Estimates for ideal, clean interfaces

Crystal & Functional & Remark & Interfacial work of separation [J/m^2] \\
\hline
InAs(110) [F$\bar{4}$3m] deposited on AgInSe$_{2}$(110) [I$\bar{4}$2d] & surrogate r²SCAN+rVV10 & - & 1.1 \\
Pb(110) [Fm$\bar{3}$m] deposited on PrCd(111) [Pm$\bar{3}$m] & surrogate r²SCAN+rVV10 & - & 1.76 \\
Pd$_{13}$Te$_{3}$(100) [Fd$\bar{3}$m] deposited on MgO(100) [Fm$\bar{3}$m] & surrogate r²SCAN+rVV10 & this method failed a lab check: work of separation & 0.96 \\
Co$_{2}$Si(101) [Pnma] deposited on ScSi(010) [Cmcm] & surrogate r²SCAN+rVV10 & - & 3.38 \\
Li(110) [Im$\bar{3}$m] deposited on CuAu$_{3}$(111) [Pm$\bar{3}$m] & surrogate r²SCAN+rVV10 & - & 2.41 \\
SrMoO$_{4}$(001) [I4$_{1}$/a] deposited on ZnGeN$_{2}$(010) [Pna2$_{1}$] & surrogate r²SCAN+rVV10 & - & 1.62 \\
interface between Ca(001) and Hf-terminated SrHfO$_{3}$(010) & surrogate r²SCAN+rVV10 & this method failed a lab check: a work of adhesion's change between two substrates & 1.08 \\
Fm-3m Ca(110) on Fm-3m CrN(100) & surrogate r²SCAN+rVV10 & this method failed a lab check: work of separation & 1.56 \\
PdCu$_{3}$(111) [Pm$\bar{3}$m] deposited on InSe(0001) [P6$_{3}$/mmc] & surrogate r²SCAN+rVV10 & this method failed a lab check: work of separation & 0.9 \\
MoS$_{2}$(0001) [R3m] deposited on SrSnO$_{3}$(001) [Pnma] & surrogate r²SCAN+rVV10 & - & 0.42 \\
CuAu(001) [P4/mmm] deposited on Ru(10$\bar{1}$1) [P6$_{3}$/mmc] & surrogate r²SCAN+rVV10 & - & 4.25 \\
P-421c Pd4S(001) on Pm-3m TmAu(100) & surrogate r²SCAN+rVV10 & - & 4.36 \\
CsICl$_{2}$(01$\bar{1}$2) [R$\bar{3}$m] deposited on Ba$_{3}$Nb$_{2}$O$_{8}$(0001) [R$\bar{3}$m] & surrogate r²SCAN+rVV10 & - & 0.26 \\
CdSe(110) [F$\bar{4}$3m] deposited on CuI(100) [F$\bar{4}$3m] & surrogate r²SCAN+rVV10 & - & 0.35 \\
Er(10$\bar{1}$0) [P6$_{3}$/mmc] deposited on ZrIr$_{3}$(100) [Pm$\bar{3}$m] & surrogate r²SCAN+rVV10 & - & 4.91 \\
P4/nmm SnO(001) on P-3m1 AgScSe2(10-10) & surrogate r²SCAN+rVV10 & - & 0.54 \\